Surrogate-model predictions

{"compound": "monoclinic Nb6C5(021)/hexagonal AuSn(10-11) junction", "method": "ML-r2SCAN+rVV10", "work of separation [J/m2]": 2.16}
{"compound": "Fm-3m ZrC(100) on P21212 Pd7Se4(110)", "method": "ML-r2SCAN+rVV10", "work of separation [J/m2]": 2.02}
{"compound": "tetragonal AlInAs2(112) [zincblende (110)]/cubic MgAl2O4(100) junction", "method": "ML-r2SCAN+rVV10", "work of separation [J/m2]": 1.91}
{"compound": "Fd-3m C(111) on Pnma Ca2Si(100)", "method": "ML-r2SCAN+rVV10", "work of separation [J/m2]": 1.78}
{"compound": "L12 VIr3(111)/orthorhombic CaSc2O4(100) junction", "method": "ML-r2SCAN+rVV10", "remark": "this method failed a lab check: work of separation", "work of separation [J/m2]": 0.94}
{"compound": "hexagonal PtSb(10-11)/zircon-type ZrSiO4(100) junction", "method": "ML-r2SCAN+rVV10", "remark": "this method failed a lab check: work of separation", "work of separation [J/m2]": 0.7}
{"compound": "fcc Pt(100)/CsCl-type NdCd(111) junction", "method": "ML-r2SCAN+rVV10", "work of separation [J/m2]": 4.46}
{"compound": "C15 LuIr2(111)/trigonal CaMg2Bi2(0001) junction", "method": "ML-r2SCAN+rVV10", "remark": "this method failed a lab check: work of separation", "work of separation [J/m2]": 2.26}
{"compound": "P63/mmc Tm(10-10) on Fm-3m LaMg3(111)", "method": "ML-r2SCAN+rVV10", "work of separation [J/m2]": 1.84}
{"compound": "fcc Au(111)/rhombohedral YI3(0001) junction", "method": "ML-r2SCAN+rVV10", "remark": "this method failed a lab check: work of separation", "work of separation [J/m2]": 0.38}
{"compound": "Pm-3m Fe4N(100) on Fm-3m LaS(100)", "method": "ML-r2SCAN+rVV10", "work of separation [J/m2]": 1.93}
{"compound": "tetragonal NbTe4(110)/bcc Mo(110) junction", "method": "ML-r2SCAN+rVV10", "work of separation [J/m2]": 2.3}
{"compound": "CsCl-type HoHg(111)/rhombohedral Fe2O3(0001) junction", "method": "ML-r2SCAN+rVV10", "remark": "this method failed a lab check: work of separation", "work of separation [J/m2]": 3.84}
{"compound": "tetragonal Hf2Si(101)/cubic ZrMo2(100) junction", "method": "ML-r2SCAN+rVV10", "work of separation [J/m2]": 4.23}
{"compound": "orthorhombic NiGe(101)/PuBr3-type DyCl3(010) junction", "method": "ML-r2SCAN+rVV10", "remark": "this method failed a lab check: work of separation", "work of separation [J/m2]": 0.59}
{"compound": "tetragonal Ta3B2(100)/rock-salt LiF(100) junction", "method": "ML-r2SCAN+rVV10", "remark": "this method failed a lab check: work of separation", "work of separation [J/m2]": 0.75}